crystal; symmetry; method; average electron effective mass [mₑ]
I4NbO2Ta; P1, no. 1; ML-r²SCAN; 1.4
La2SiO4Te; Pbcm; ML-r²SCAN; 6
BaGdNaS2Se; Cmcm, no. 63; ML-r2SCAN+rVV10; 0.7
Al3B4O12Tl; C2/c, no. 15; ML-r2SCAN+rVV10; 0.7
Ca2PbO4; Pbam; ML-r2SCAN+rVV10; 0.4
H12N4NiS4Te4; P21/m, no. 11; ML-r2SCAN+rVV10; 0.7
Ca3La5Cd2Ag5Se10S5; Cmcm; ML-r2SCAN+rVV10; 0.7
AlBr4C2CuF4; Pna21, no. 33; ML-r2SCAN+rVV10; 8